Estimates from a network trained on simulations for known or invented materials:

With ML-r²SCAN+U and HSE06, we obtain for Sr2NiGe2O7 (space group P-421m, No. 113) a static dielectric constant of 9.6.
Calculations on sulfur-site cobalt (Co(S)) in Ti3Sn5S12 (space group Pm, No. 6) with ML-r²SCAN+rVV10 with HSE06 band edges (remark: further charges may be stable) yield a transition level above valence band (0/-1) of 0.48 eV.
Calculations on CuLuP2S6 (space group P-1) with ML-r2SCAN yield a static dielectric constant of 10.1.
Calculations on YCo2NiB (space group P4/mmm, No. 123) with ML-r2SCAN yield a plasma frequency of 1.85 eV.